Surrogate-model predictions

Q: What does surrogate HSE06 give for the Ba_Hf-N_i complex in monoclinic HfO2 (space group P21/c)?
A: The charge-conserving binding energy for Ba_Hf(0) + N_i(+3) → Ba_Hf–N_i(+3) is 1.14 eV.